Surrogate-model predictions

According to ML-predicted r²SCAN+rVV10, barium hexafluorostannate (10-10) covered by Ta2Se(001) (remark: this method failed a lab check: work of separation) has a work of separation of 0.34 J/m². At the ML-predicted r²SCAN+rVV10 level, Pm-3m Ba3SnO(110) on R-3 MgTiO3(01-12) (remark: this method failed a lab check: work of separation) shows a work of separation of 0.86 J/m². According to ML-predicted r²SCAN+rVV10, Nb3Te(100) covered by dysprosium dihydride (110) has a work of separation of 2.31 J/m². According to ML-predicted r²SCAN+rVV10, potassium azide (100) covered by calcium sulfate (100) has a work of separation of 0.77 J/m². At the ML-predicted r²SCAN+rVV10 level, Im-3m Cs(111) on Fm-3m MgO(100) (remark: this method failed a lab check: work of separation) shows a work of separation of 0.22 J/m². At the ML-predicted r²SCAN+rVV10 level, barium fluoride (111) covered by magnesium titanate (01-12) shows a work of separation of 1.08 J/m². According to ML-predicted r²SCAN+rVV10, Sr3As4(010) covered by niobium diantimonide (20-1) (remark: this method failed a lab check: work of separation) has a work of separation of 0.88 J/m². At the ML-predicted r²SCAN+rVV10 level, molybdenum phosphide (10-11) covered by Ir2Si(010) shows a work of separation of 4.12 J/m². According to ML-predicted r²SCAN+rVV10, HfIr3(110) covered by Y4C5(100) has a work of separation of 3.28 J/m². At the ML-predicted r²SCAN+rVV10 level, P63/mmc TaS2(0001) on P6/mmm LaCu2(0001) shows a work of separation of 2.46 J/m². At the ML-predicted r²SCAN+rVV10 level, trigonal silicon nitride (10-10) covered by AlGaAs2(112) [zincblende (110)] shows a work of separation of 1.79 J/m². According to ML-predicted r²SCAN+rVV10, magnesium aluminate (100) covered by neodymium metaborate (10-1) has a work of separation of 1.61 J/m². At the ML-predicted r²SCAN+rVV10 level, silver bromide (100) covered by magnesium hydride (100) shows a work of separation of 0.43 J/m². According to ML-predicted r²SCAN+rVV10, Pnma Pt3Ge2(001) on Cmcm YGe(010) has a work of separation of 2.34 J/m². According to ML-predicted r²SCAN+rVV10, silver chloride (100) covered by nickel antimonide (10-11) (remark: this method failed a lab check: work of separation) has a work of separation of 1.31 J/m². According to ML-predicted r²SCAN+rVV10, Cu15Si4(100) covered by Mo3Al2C(100) has a work of separation of 3.67 J/m². According to ML-predicted r²SCAN+rVV10, Im-3m Nb(110) on Pnma SrZrO3(001) (remark: this method failed a lab check: work of separation) has a work of separation of 2.06 J/m². At the ML-predicted r²SCAN+rVV10 level, titanium(0001) on Co-ended FeSi-structured cobalt monosilicide (111) (remark: this method has passed no lab check, and failed one on pairs that react) shows a work of separation of 4.57 J/m². At the ML-predicted r²SCAN+rVV10 level, 6H silicon carbide (10-10) covered by Cr5B3(112) (remark: this method failed a lab check: work of separation) shows a work of separation of 3.71 J/m². At the ML-predicted r²SCAN+rVV10 level, lithium(110) on Mg-ended aluminium diboride-structured magnesium diboride (0001) (remark: this method has passed no lab check, and failed one on pairs that react) shows a work of separation of 1.37 J/m². According to ML-predicted r²SCAN+rVV10, copper(111) covered by Ir4Si5(001) has a work of separation of 3.12 J/m². At the ML-predicted r²SCAN+rVV10 level, Pm-3m HfRu(110) on Fmmm Cs2P3(001) (remark: this method failed a lab check: work of separation) shows a work of separation of 0.51 J/m². At the ML-predicted r²SCAN+rVV10 level, vanadium dihydride (111) covered by scandium dodecaboride (111) shows a work of separation of 4.87 J/m². According to ML-predicted r²SCAN+rVV10, magnesium scandium sulfide (110) covered by Pd3B(001) (remark: this method failed a lab check: work of separation) has a work of separation of 1.2 J/m².